However they are worded, all statements below give machine-learned estimates of the named method's results, not calculations or measurements. Some random noise has been added.

The ML-predicted r2SCAN+rVV10 number for the relaxed work of separation (cost per unit area of detaching the film, with the impurity on the more favourable face) of the RuAl(110)/rhombohedral oxyfluoride-type YOF(0001) interface with a sheet density of 6.0e14 N atoms per cm² (remark: this method failed a lab check: a work of adhesion's change between two substrates) is 0.4 J/m².
For the Ag(111)/rock salt-type TaN(001) junction incorporating a sheet density of 1.1e15 O atoms per cm² (remark: this method has passed no lab check, and failed one on pairs that react), ML-predicted r2SCAN+rVV10 gives the relaxed separation work as 0.99 J/m2.
Using ML-predicted r2SCAN+rVV10, we find that the film-substrate work of separation (including relaxation, with the impurity remaining on the surface where it is more stable) for the Ru(0001)/fluorite-type CdF2(111) interface with S impurities at 2.3e14 cm⁻² (remark: this method failed a lab check: a work of adhesion's change between two substrates) is 0.65 J/m².
ML-predicted r2SCAN puts the work of separation after relaxation for the Sn(100)/zircon-type ZrSiO4(101) boundary decorated with B impurities at 9.6e14 cm⁻² (remark: not checked against measurements) at 0.67 J/m2.
With the ML-predicted r2SCAN functional, the film-substrate work of separation (including relaxation, with the impurity remaining on the surface where it is more stable) for the Cr(110)/α-MoB-type WB(112) interface after the addition of 0.58 ML of H (remark: not checked against measurements) works out to 3.5 J/m².
For Zn(0001) in contact with Ti-ended Mn5Si3-type Ti5Si3(10-11) across an interface containing H at 2.5 atoms per nm² (remark: this method has passed no lab check, and failed one on pairs that react), the interfacial work of separation expected from ML-predicted r2SCAN+rVV10 is about 2.46 J/m².
At the ML-predicted r2SCAN+rVV10 level, the relaxed separation energy per unit area for an interface holding 11.9 atoms/nm² of N between Au(001) and V-ended VB2(0001) (aluminium diboride structure) (remark: this method has passed no lab check, and failed one on pairs that react) is 1.5 J/m².
